Estimates, from a fitted model

Columns: ML-estimated energy gap [eV]; ML-estimated temperature of fusion [K]
chromium iron fluoride Cr$_{0.05}$Fe$_{0.95}$F$_3$: 3.35, 1018
TaOCl$_3$ (C2): 3.71, 615
Fe$_{0.8}$Cu$_{0.2}$AsS: 0.37, 1274
V$_2$Be$_2$CeSr$_3$N$_8$: 2.03, 1877
Bi0.46Sb1.54Se2.74S0.26: 0.99, 865
cadmium nickel gold fluoride Cd$_3$NiAu$_6$F$_{26}$: 3.10, 627
CsNdCdSe3: 2.49, 1390
Sr$_8$Si$_3$Te$_6$O$_8$: 2.74, 1613
NiAg$_{1.5}$H$_{0.5}$O$_2$: 1.59, 1101
LiNbY$_{0.0065}$Sc$_{0.0011}$O$_3$ (R3c): 3.90, 1511
Sr0.5Pb0.5Cu2GeS4: 1.89, 1124
HgIn$_4$Sb$_4$Te (R3m): 0.13, 831
Li2Cd0.97Zn0.03SiS4: 3.67, 1230
LiBiSeO: 1.03, 1097
CuBe$_2$PH$_3$O$_7$: 3.58, 1077
Zn$_3$Al$_3$Li$_3$S$_{15}$Sb$_4$: 2.53, 1075
ZnCsSbSe$_3$: 1.86, 923
H13P4N10Cl3: 6.20, 477
MgMn2B6O12: 5.61, 1475
Rb$_2$SnBr$_{5.3}$I$_{0.7}$: 2.19, 758
Co$_{2.05}$Ba$_{0.98}$Sn$_{0.99}$Se$_{3.99}$S$_{0.01}$ (I$\bar{4}$2m): 0.85, 1200
strontium zinc cadmium nitride SrZnCdN$_2$: 1.31, 1418
titanium zirconium sulfide Ti$_{0.7}$Zr$_{0.3}$S$_2$: 0.85, 1397
barium tin lead oxide BaSn$_2$PbO$_6$: 3.02, 1769